Estimates for ideal, clean interfaces

1. tetragonal GeO2(100)/SrGa4O7(100): ML-predicted r2SCAN+rVV10 ideal work of separation (W_sep) 1.4 J/m²
2. VFeSb(100)/CaHCl(001): ML-predicted r2SCAN+rVV10 ideal work of separation (W_sep) 0.5 J/m²
3. Ir2Si(001)/SrNbO3(101): ML-predicted r2SCAN+rVV10 ideal work of separation (W_sep) 2.7 J/m²
4. Pm-3m BaMoO3(111) on Pnma Pd3B(010): ML-predicted r2SCAN+rVV10 ideal work of separation (W_sep) 3.2 J/m²
5. LaS(100)/Fe(110): ML-predicted r2SCAN+rVV10 ideal work of separation (W_sep) 1.3 J/m²
6. HoS(100)/Zr3Te(110): ML-predicted r2SCAN+rVV10 ideal work of separation (W_sep) 2.1 J/m²
7. MgF2(101)/InS(010): ML-predicted r2SCAN+rVV10 ideal work of separation (W_sep) 0.7 J/m²
8. Pm-3m RuAl(111) on P21/c NdCuS2(001): ML-predicted r2SCAN+rVV10 (remark: this method failed a lab check: work of separation) ideal work of separation (W_sep) 2.5 J/m²
9. ScNiSb(110)/CdGeAs2(101): ML-predicted r2SCAN+rVV10 ideal work of separation (W_sep) 1.3 J/m²
10. Co(0001) on V2C(111) (ζ-Fe2N structure): ML-predicted r2SCAN+rVV10 (remark: this method has passed no lab check, and failed one on pairs that react) separation work 3.9 J/m²
11. ZrB12(111)/rhombohedral LaAlO3(0001): ML-predicted r2SCAN+rVV10 (remark: this method failed a lab check: work of separation) ideal work of separation (W_sep) 1.1 J/m²
12. ThN(100)/La2Zr2O7(110): ML-predicted r2SCAN+rVV10 (remark: this method failed a lab check: work of separation) ideal work of separation (W_sep) 1.5 J/m²
13. ThP(100)/SrTiN2(001): ML-predicted r2SCAN+rVV10 (remark: this method failed a lab check: work of separation) ideal work of separation (W_sep) 0.7 J/m²
14. LaNbO4(010)/WS2(0001): ML-predicted r2SCAN+rVV10 ideal work of separation (W_sep) 0.4 J/m²
15. Ti5Se4(110)/monoclinic HfO2(10-1): ML-predicted r2SCAN+rVV10 (remark: this method failed a lab check: work of separation) ideal work of separation (W_sep) 1.2 J/m²
16. In(001)/KBrO3(11-20): ML-predicted r2SCAN+rVV10 (remark: this method failed a lab check: work of separation) ideal work of separation (W_sep) 0.4 J/m²